Machine-learning estimates for materials that may not exist (not calculations):

We ran ML-r2SCAN meta-GGA on trigonal CuPt$_4$Rh$_2$ (space group P3$_1$21, no. 152) and found that its bulk-to-shear modulus ratio is 2.77.
We ran ML-r2SCAN meta-GGA on tetragonal ordered Ti$_{2.5}$Zr$_{0.5}$Bi (space group I4/mmm, no. 139) and found that its bulk-to-shear modulus ratio is 2.06.
We ran ML-r2SCAN+rVV10 on triclinic C$_{40}$H$_{28}$MnN$_2$O$_6$ (space group P$\bar{1}$, no. 2) and found that its bulk-to-shear modulus ratio is 2.42.
We ran ML-r2SCAN meta-GGA on WVRbO6 (space group #163) and found that its bulk-to-shear modulus ratio is 2.31.
When orthorhombic ordered Sr$_{0.5}$Ca$_{0.5}$SnO$_3$ (space group Cmcm, no. 63) is calculated with ML-r2SCAN meta-GGA, the bulk-to-shear modulus ratio is 1.82.
When monoclinic Al$_3$NiCa$_2$ (space group Cm, no. 8) is calculated with ML-r2SCAN meta-GGA, the bulk-to-shear modulus ratio is 1.70.
We ran ML-r2SCAN meta-GGA on orthorhombic ordered SrZr$_{0.5}$Ti$_{0.5}$O$_3$ (space group Pnma, no. 62) and found that its bulk-to-shear modulus ratio is 1.76.
We ran ML-r2SCAN+rVV10 on tetragonal lithium thioindate (space group I$\bar{4}$2d, no. 122) and found that its bulk-to-shear modulus ratio is 2.35.